{"formula": "Y2Pd", "sg": "C2/m", "xc": "ML-r2SCAN+rVV10", "elastic constant (C44) [GPa]": 28.3}
{"formula": "orthorhombic Fe6InO2", "sg": "Immm, orthorhombic", "xc": "ML-r²SCAN", "elastic constant (C44) [GPa]": 48.5}
{"formula": "MgCoGa", "sg": "F-43m", "xc": "ML-r²SCAN", "elastic constant (C44) [GPa]": 48.7}
{"formula": "rhombohedral BaCl2O8", "sg": "R-3, rhombohedral", "xc": "ML-r2SCAN+rVV10", "elastic constant (C44) [GPa]": 18.4}